## Sr2Ag2TeSe2 [R-3m]
an ML model of an optimally tuned hybrid with spin-orbit coupling results
predicted band gap: 2.07 eV

## PdSiS3 [Cmmm]
ML-G0W0 with spin-orbit coupling results
predicted band gap: 2.33 eV